To the reader: each result here is what a machine-learned model estimates the named functional would give, not a calculation or measurement. Some random noise has been added.

Applied to an interface holding Cl at an areal density of 11.2 nm^-2 between Na(110) and polar orthorhombic hafnia-type ZrO2(210) (remark: this method failed a lab check: a work of adhesion's change between two substrates), estimated r2SCAN+rVV10 gives the interfacial work of separation (both surfaces relaxed, impurity retained by the one that binds it more strongly) as 1.4 J/m2.
What does estimated r2SCAN+rVV10 give for the work of separation (relaxed, with the impurity staying on whichever surface gives the lower energy) of the Au(111)/Ni2Si(210) (Co2Si structure) stack with a sheet density of 6.4e14 B atoms per cm² between the layers (remark: this method has passed no lab check, and failed one on pairs that react)? 2.41 J/m².
Modelling Rh(001)/rutile-type SnO2(110) with 2.3e14 atoms/cm² of Si between film and substrate (remark: not checked against measurements) with estimated r2SCAN, one finds that the relaxed separation energy per unit area is 0.9 J/m².
Estimated r2SCAN+rVV10 interfacial work of separation (both surfaces relaxed, impurity retained by the one that binds it more strongly) for the Ag(111)/X1 oxyorthosilicate-type La2SiO5(-101) stack with 6.9 C atoms per square nanometre between the layers (remark: this method failed a lab check: a work of adhesion's change between two substrates): about 0.3 J/m2.
Note that the estimated r2SCAN+rVV10 separation energy per unit area (after relaxation, impurity kept on the side that minimizes the energy) for Mo(110) bonded to bixbyite-type Sc2O3(110) with an amount of C equivalent to 2/3 ML in between (remark: this method failed a lab check: a work of adhesion's change between two substrates) is about 1.1 J/m².
Method: estimated r2SCAN+rVV10; property: relaxed separation work (lower of the values for leaving the impurity on the film or on the substrate); structure: Al(001) on Mo2C(110) (ζ-Fe2N structure) with N at 10.0 atoms per nm² trapped beneath the film (remark: this method has passed no lab check, and failed one on pairs that react); value: 2.6 J/m2.
Note on an overlayer of Sn(100) on delafossite-type PdCoO2(01-12) with 6.8 B atoms per square nanometre at the buried interface (remark: not checked against measurements): relaxed separation energy per unit area with estimated r2SCAN is 0.6 J/m2.
The table lists the estimated r2SCAN+rVV10 interfacial work of separation for the Ni(001)/baddeleyite-type HfO2(001) junction incorporating Mg at 2/3 monolayer coverage (remark: this method failed a lab check: a work of adhesion's change between two substrates) as 1.65 J/m².
For anti-rutile-type Ti2N(101) coated with TiAl(101), with an amount of N equivalent to 0.88 ML at the boundary (remark: this method has passed no lab check, and failed one on pairs that react), the film-substrate work of separation (including relaxation, with the impurity remaining on the surface where it is more stable) expected from estimated r2SCAN+rVV10 is 3.8 J/m².
The table lists the estimated r2SCAN+rVV10 work of separation for Al3Sc(111) deposited over N impurities at 1.2e15 cm⁻² on rutile-type IrO2(110) (remark: this method has passed no lab check, and failed one on pairs that react) as 4.1 J/m².
In the case of the Ni(111)/Hf-ended orthorhombic perovskite-type SrHfO3(010) stack with 6.0e14 atoms/cm² of Si between the layers (remark: not checked against measurements), the work of separation from estimated r2SCAN is 0.80 J/m².
We report the estimated r2SCAN interfacial work of separation (both surfaces relaxed, impurity retained by the one that binds it more strongly) for Ni(001) on ZrO2(-111) (baddeleyite structure) with Si at a coverage of 0.38 ML between them (remark: not checked against measurements) as 1.3 J/m².
